Machine-learning estimates, not calculations

silicon, complex of fluorine on the silicon site and antimony on the silicon site
functional: surrogate HSE06
remark: shallow levels aren't counted
+1/0 ionization level above the VBM: 0.5 eV

bixbyite Y2O3, Ca_Y-P_Y pair
functional: estimated HSE06
remark: shallow levels aren't counted
+2/+1 level relative to the VBM: 0.53 eV